Estimated by a model fitted to DFT

crystal  functional  remark  work of separation (WoS) [J/m^2]
Fm-3m Ag (100) on Pnnm RuAs2 (101)  surrogate r2SCAN+rVV10  this method failed a lab check: work of separation  1.9
Pm-3m TmTl (111) on Fm-3m PtIn2 (111)  surrogate r2SCAN+rVV10  -  2
C2/m CuAl (10-1) on P-6m2 ZrTe (11-20)  surrogate r2SCAN+rVV10  -  1.9
I-42m V3S(101) on I4/mcm W2B(211)  surrogate r2SCAN+rVV10  -  4.6